Machine-learning estimates for known or invented materials:

With ML-r²SCAN, we obtain for TiPt4Al5 (P4/mmm) a vibrational free energy at 200 K of 13.4 meV/atom. With ML-r²SCAN, we obtain for Fe6PdAl (P4/mmm) a luminous transmittance of a 10 nm thick film of 25.5 %. With ML-r2SCAN+rVV10 shifted to the HSE06 gap, we obtain for C11H12N2OS (Imm2, No. 44) a long-wavelength birefringence of 0.35. Calculations on Zr2PdAu (P4mm) with ML-r²SCAN yield an imaginary dielectric function ε2 (interband only) at 3 eV of 15.9. With ML-r2SCAN+rVV10, we obtain for RbSiB2S8 (P1, No. 1) a predicted min. direct gap of 2.53 eV. With ML-r²SCAN, we obtain for Sr5Ga2Ni5Ge2Bi3 (P4/mbm) a luminous transmittance of a 10 nm thick film of 36.4 %. With ML-r2SCAN+rVV10, we obtain for Fm-3m BaF2(111) on P63/mmc AlTi4N3(0001) a minimum distance across the interface d_min of 2.06 angstrom. With ML-r2SCAN+rVV10, we obtain for ordered Mg0.5Cd0.5Te (Amm2, No. 38) a formation enthalpy with spin-orbit coupling of -0.67 eV/atom. Calculations on Ti2Rh3Gd3 (Pmmm, No. 47) with ML-r²SCAN yield a predicted electronic band gap Eg with SOC included of 0.00 eV. Calculations on ZnNiSn2 (Cmcm) with ML-r²SCAN yield a reflectance at the local minimum of the reflection spectrum of 59.1 %. With ML-r²SCAN, we obtain for RhPt2Ag2 (P-3m1, No. 164) a plasma frequency along the direction where it is highest of 7.21 eV. Calculations on SrBi5O9 (P1, No. 1) with ML-r²SCAN yield a vibrational energy at 0 K of 46.8 meV/atom.